Neural-network predictions for possibly hypothetical materials (not first-principles results).

[ML-r2SCAN meta-GGA] interface between largely disordered MgMo and a-Al2O3 (remark: a learned potential made the glass): unrelaxed W_ad = 2.56 J/m²
[ML-r2SCAN meta-GGA] VSr on amorphous Al2O3 (remark: a learned potential made the glass): unrelaxed W_ad = 2.40 J/m²
[ML-r2SCAN meta-GGA] interface between crystalline CaAg and a-ZrO2, with 7 O/nm² at the interface (remark: a learned potential made the glass): unrelaxed W_ad = 3.37 J/m²
[ML-r2SCAN meta-GGA] interface between Co3Au and a-HfO2 (remark: a learned potential made the glass): unrelaxed W_ad = 1.08 J/m²
[ML-r2SCAN meta-GGA] interface between crystalline AlBe and a-HfSiO4, with 4.5 O/nm² at the interface (remark: a learned potential made the glass): unrelaxed W_ad = 2.08 J/m²
[ML-r2SCAN meta-GGA] interface between crystalline Ti3HfN4 and a-HfO2 (remark: a learned potential made the glass): unrelaxed W_ad = 2.01 J/m²
[ML-r2SCAN meta-GGA] interface between GaLu and a-ZrO2, with 2 O/nm² at the interface (remark: a learned potential made the glass): unrelaxed W_ad = 4.20 J/m²
[ML-r2SCAN meta-GGA] interface between Cr3Mn and a-ZrO2 (remark: a learned potential made the glass): unrelaxed W_ad = 3.24 J/m²
[ML-r2SCAN meta-GGA] interface between TiW and a-ZrO2 (remark: a learned potential made the glass): unrelaxed W_ad = 4.09 J/m²
[ML-r2SCAN meta-GGA] interface between W3Ti and a-HfO2 (remark: a learned potential made the glass): unrelaxed W_ad = 3.39 J/m²
[ML-r2SCAN meta-GGA] interface between Be3Ti and a-SiO2 (remark: a learned potential made the glass): unrelaxed W_ad = 2.53 J/m²
[ML-r2SCAN meta-GGA] interface between La3Ru and a-Al2O3 (remark: a learned potential made the glass): unrelaxed W_ad = 2.77 J/m²